Calculated results with some random noise added

Calculations on a complex of a S_O substitution and an extra, interstitial Zn atom in wurtzite ZnO in P63mc with approximate HSE06 yield an energy lowering upon pairing, S_O(0) + Zn_i(+2) → S_O–Zn_i(+2) of 0.33 eV.

With approximate HSE06, we obtain for Si at a site normally held by Ga as a nearest neighbour of substitutional Sn on the Ga site in zinc-blende GaAs in F-43m a binding energy (positive if they attract) (Si_Ga(+1) + Sn_Ga(+1) → Si_Ga–Sn_Ga(+2)) of -0.67 eV.